A machine-learned model estimated all of the following values to approximate the stated functional; they are not calculations or measurements. Some random noise has been added.

Density functional theory with ML-HSE06 puts the binding energy (positive if bound) for neutral defects for a silicon–aluminum defect pair (Si_O–Al_i) in copper oxide (Cu2O) (Pn-3m, cubic) at 1.5 eV.
ML-HSE06 puts the interstitial trapping energy for one cobalt atom in an interstitial position held at a single P2V defect in Ge (germanium) (remark: all defects neutral) at about 3.8 eV.
For boron at a site normally held by Si where Nb₃Ge meets Si(001) (remark: an idealized interface), we find the ML-r2SCAN interface segregation energy to be -1.3 eV.
Applied to the Au_i defect at the plane of contact between Nb₅Si₃ and Ge(111) (remark: an idealized interface), ML-r2SCAN gives the segregation energy (dopant energy at the best interface site minus that inside the semiconductor) as about -2.67 eV.
The ML-HSE06 prediction for the total complex binding energy (summed formation energies of the neutral constituents minus that of the neutral cluster) of a vacancy with one Mg and three S on neighbouring lattice sites in diamond cubic Si (Fd-3m) is about 9.6 eV.
If ML-HSE06 is used for a boron interstitial adjacent to a platinum interstitial defect (B$_{\mathrm{i}}$–Pt$_{\mathrm{i}}$) in cubic boron monoarsenide, the resulting binding energy of the complex for neutral defects (energy cost of separating the pair) is about 1.8 eV.
Method: ML-HSE06; property: binding energy (positive if they attract) (between neutral defects); structure: a pair made of a vanadium substitutional and a Ca substitutional in diamond-cubic Ge (#227); value: about 2.3 eV.
The ML-HSE06 pairing energy (neutral pair from neutral constituents, positive = bound) for the hydrogen–molybdenum complex (H_Ge–Mo_i) in diamond-cubic Ge (Fd-3m) is 2.2 eV.
ML-r2SCAN solute segregation energy (energy with the dopant at its preferred interface site less that with it in the semiconductor) for zinc at a site normally held by Si in the interfacial region of TiGe₂/Si(111) (remark: an idealized interface): -1.79 eV.
Within the ML-r2SCAN approximation, the energy of segregation (dopant at the optimal interface site minus dopant in the semiconductor) for an extra chlorine atom between lattice sites sitting between the Y₂C film and the Si(001) surface (remark: an idealized interface) takes the value -6.9 eV.
The value we adopt for the ML-HSE06 interstitial detachment energy (cost of moving the added interstitial far from the cluster, all species neutral) of a vacancy decorated with four As on adjacent substitutional sites in diamond cubic Si (Fd-3m) after capturing platinum at an interstitial site is 2.2 eV.
The ML-r2SCAN prediction for the segregation energy per dopant atom of the sulfur interstitial at the junction of Ba and SiGe(110) (remark: an idealized interface) is about -3.95 eV.
Estimated minimum segregation energy (interface minus semiconductor interior, at the most favourable site) for a single carbon atom replacing Ge at the boundary between Ge(001) and a film of La₂O₃ (remark: an idealized interface; a learned potential made the glass) (ML-r2SCAN): -1.14 eV.
If you need the segregation energy per atom (most stable interface position minus a position inside the semiconductor) for a single silver interstitial at the junction of ZrGe and Ge(001) (remark: an idealized interface), ML-r2SCAN gives -1.81 eV.
At the ML-HSE06 level, the Eb (energy released on pairing) for neutral defects for V_{O}-Au_{i} in B4 ZnO is 3.96 eV.
As for the Sb(0001)/NiSi(111) interface after the addition of boron at an areal density of 8.8 nm^-2 (remark: this method has passed no lab check, and failed one on pairs that react), the impurity-modified work of separation with ML-r2SCAN+rVV10 comes out at about 0.6 J m⁻².
For a single zinc interstitial in the interfacial region of Ni₃Si (Cu3Au type)/Ge(110) (remark: an idealized interface), we find the ML-r2SCAN segregation energy (energy change on moving the dopant from inside the semiconductor to its most stable interface site) to be -2.04 eV.
